{"formula": "Fm-3m Na2Te(111) on P42/nmc ZrO2(101)", "xc": "ML-r²SCAN+rVV10", "remark": "this method failed a lab check", "separation work [J/m2]": 0.46}
{"formula": "glassy SiO2-BaO-La2O3 (33.7 mol% BaO and 8.7 mol% La2O3, balance SiO2)", "xc": "ML-r²SCAN+rVV10", "remark": "a learned potential made the glass", "ρ [g cm⁻³]": 4.26}
{"formula": "monoclinic HgZn2Se3", "sg": "Cc, No. 9", "case": "Li substitutional on Zn, at the defect's most favorable μ limit", "xc": "ML-r²SCAN+rVV10 with HSE06 band edges", "remark": "further charges may be stable", "E_form (EF at midgap) [eV]": 0.18}
{"formula": "glassy Ti39Se37S24", "xc": "ML-r²SCAN with HSE06's shift", "remark": "a learned potential made the glass; this method failed a lab check", "estimated band gap energy by the Tauc method [eV]": 2.00}